Estimated by a model fitted to DFT

{"compound": "baddeleyite-type HfO2", "system": "W_Hf–Co_i center", "method": "ML-HSE06 hybrid DFT", "pair binding energy for W_Hf^+2 + Co_i^+2 -> (W_Hf–Co_i)^+4 (> 0 is attractive) [eV]": -0.83}
{"compound": "3C-SiC", "space_group": "F-43m", "system": "Pt_Si–Te_Si center", "method": "ML-HSE06 hybrid DFT", "pair binding energy for neutral defects (> 0 is attractive) [eV]": 2.83}